These calculated values have been blurred a little, so none is exact.

Estimated (−2/−3) charge transition level below the CBM for a pair made of an O vacancy and Nb on the Zr site in baddeleyite (zirconia) (approximate HSE): -0.28 eV.
In the approximate HSE description of a pair made of a Si-on-C antisite defect and Cl on the C site in 4H-silicon carbide, the (+3/+2) charge transition level below the CBM is 1.50 eV.
Checked the approximate HSE (0/−1) charge transition level below the CBM for a pair made of a native Si interstitial and a substitutional P dopant in silicon (remark: P_Si–Si_i(0) has rearranged away from the named sites; P_Si–Si_i(-1) has rearranged away from the named sites) and got 0.58 eV.
Method: approximate HSE; property: (+3/+2) charge transition level below the CBM; structure: a pair made of N on the O site and Hf on the Si site in quartz (silica) (P3221, no. 154) (remark: Hf_Si–N_O(+3) may not be converged); value: 7.60 eV.
The short answer is that the approximate HSE (+1/−2) charge transition level below the CBM for Hf on La's site next to a vacancy of O in hexagonal La2O3 (P-3m1) is about 0.33 eV.
The short answer is that the approximate HSE (0/−1) charge transition level below the CBM for a pair made of Sr on the Hf site and N on the O site in ordered Hf0.5Zr0.5O2 (Pc, no. 7, an ordered alloy) is 3.22 eV.
For reference, the approximate PBE0 (0/−1) charge transition level below the CBM for Be on Al's site next to S on N's site in wurtzite AlN (P63mc) (remark: at or just beyond a band edge in HSE06) is -0.2 eV.
For the (−1/−3) charge transition level below the CBM for Al on Hf's site next to Ba on Hf's site in monoclinic HfO2 (P21/c) (remark: the host may rearrange around Al_Hf–Ba_Hf(-1)), the approximate HSE value is 3.87 eV.
For Ge on Al's site next to Y on Al's site in wurtzite AlN (P63mc) (remark: the host may rearrange around Ge_Al–Y_Al(-1)), approximate HSE gives the (+1/−1) charge transition level below the CBM as 1.27 eV.
In the approximate HSE description of a pair made of Si on the Al site and N on the O site in corundum (alumina), the (+1/0) charge transition level below the CBM is 5.9 eV.
Modelling Al on Hf's site next to N on O's site in HfZrO4 (Pc, an ordered alloy) with approximate HSE, one finds that the (+3/+1) charge transition level below the CBM is about 3.29 eV.
The (+1/0) charge transition level below the CBM for Sc on the Hf site in ordered Hf0.5Zr0.5O2 (Pc, no. 7, an ordered alloy) (remark: the host may rearrange around Sc_Hf(+1)), according to approximate HSE, is 5.16 eV.
